These calculated values have been blurred a little, so none is exact

We ran approximate HSE06 on a tantalum–lanthanum defect pair (Ta$_{Hf}$–La$_{Hf}$) in m-hafnium dioxide and found that its complex binding energy for La$_{Hf}$ (q = 0) + Ta$_{Hf}$ (q = +1) ⇌ (La$_{Hf}$-Ta$_{Hf}$) (q = +1) (positive = bound) is 0.64 eV.

We ran approximate HSE06 on a fluorine–boron defect pair (F$_{i}$–B$_{Ge}$) in alpha-germanium and found that its complex binding energy for E$_F$ at the CBM (positive = bound) is -0.23 eV.